Neither calculated nor measured, every value below is a machine-learned model's estimate of what the named method would find. Some random noise has been added.

Here the bulk-to-interface transfer energy (dopant energy at the best interface site minus that in the semiconductor) for Bi on a host lattice site at the interface that Si(110) forms with RhO2 (relaxed from COD 1538934) (remark: an idealized interface) is given by surrogate r2SCAN as -2.5 eV.
Entry for the Sn_C substitutional defect with one Mn atom in an interstitial position as its nearest neighbour in C (Fd-3m): surrogate HSE06 binding energy (cost of moving the two defects far apart, all species neutral) = about 1.45 eV.
If surrogate HSE06 is used for the defect in silicon made by adding the Pt_i defect to a cluster of three Be substituted next to a vacancy (remark: all defects neutral), the resulting interstitial trapping energy is 3.5 eV.
Our surrogate HSE06 estimate of the pair binding energy for one Cu atom in an interstitial position and a substitutional Br atom side by side in germanium (remark: all defects neutral) is 1.23 eV.
For tetragonal zirconia-type ZrO2(101) coated with W(110), with Cl at a dose of 1.2e15 cm^-2 at the boundary (remark: not checked against measurements), the relaxed separation energy per unit area at the surrogate r2SCAN level of theory is 0.3 J/m2.
Surrogate r2SCAN interface segregation energy for an extra Zr atom between lattice sites at the Ta/Ge(001) interface (remark: an idealized interface): about -2.7 eV.
Next is an interstitial Ni atom sitting between the PdSn film and the Si(111) surface (remark: an idealized interface), where surrogate r2SCAN puts the segregation energy (final minus initial energy as the dopant leaves the semiconductor interior for the best interface site) at -1.58 eV.
The surrogate r2SCAN+rVV10 number for the relaxed work of separation (cost per unit area of detaching the film, with the impurity on the more favourable face) of Sr-ended cubic perovskite-type SrVO3(001) coated with W(110), with 1.1e15 atoms/cm² of O at the boundary (remark: this method has passed no lab check, and failed one on pairs that react) is about 1.1 J/m².
Estimated binding energy (cost of moving the two defects far apart, all species neutral) for a single Zr interstitial and one P atom in place of a host O atom side by side in α-quartz SiO2 (surrogate HSE06): 5.43 eV.
[surrogate HSE06] The pairwise binding energy for the nearest-neighbour configuration of the O monovacancy and In substituting for Ti in anatase TiO2 (remark: all defects neutral) is 3.1 eV.
Result for the N interstitial and interstitial Co side by side in hexagonal La2O3, surrogate HSE06 level, pair binding energy (neutral charge states, negative if unbound): about 4.2 eV.
Surrogate r2SCAN puts the segregation energy (energy change on moving the dopant from inside the semiconductor to its most stable interface site) for B substituting for Si at the boundary between Si(111) and a film of ZrPt3 (remark: an idealized interface) at -0.1 eV.
